Surrogate-model predictions for materials that may not exist (not first-principles results):

monoclinic MgMnNi2O5 in No. 12 by ML-r2SCAN+U => me* 1.52 m₀
monoclinic Tl4SnSe4 in No. 14 by ML-r2SCAN+rVV10 => me* 0.55 m₀
La(SeH)Se in P21/m by ML-r²SCAN => me* 0.77 m₀
tetragonal CaPbNi2F8 in No. 82 by ML-r²SCAN => me* 13.3 m₀